Pb(111) bonded to Y2SiO5(001) (X2 oxyorthosilicate structure) | ML-r²SCAN+rVV10 | interface distance d_int: 2.60 Å